compound; symmetry; method; volume per atom [Å^3/atom]
Ca₂BeCo₆F₂₄; Cmmm, #65; ML-r2SCAN+rVV10; 12.8
Ba4Ni2PC6; Pmm2; ML-r2SCAN+rVV10; 19.9
La₅ZnGe₃; P6₃/mcm, #193; ML-DFT-r2SCAN; 27.8
Ti29N35; I4/m; ML-DFT-r2SCAN; 10.12